ML estimates (not simulated directly):

ML-r2SCAN+U and HSE06 predicts that Cu3PdO4 [Fmmm] has an elastic constant (C44) of 24.0 GPa.

ML-r2SCAN predicts that Cu3NiY4 [Pmmm, no. 47] has an elastic constant (C44) of 35.3 GPa.

ML-r2SCAN predicts that CaLaPdSn2 [C2/m, no. 12] has an elastic constant (C44) of 34.1 GPa.

ML-r2SCAN+rVV10 predicts that SrCa2Se3 [P-3m1] has an elastic constant (C44) of 43.0 GPa.